compound & symmetry & theory & shear modulus [GPa] \\
\hline
Pd₂RuRh & Fm3̄m & ML-r2SCAN & 95 \\
La2TaNbN5 & Cmc21 & ML-r2SCAN & 89 \\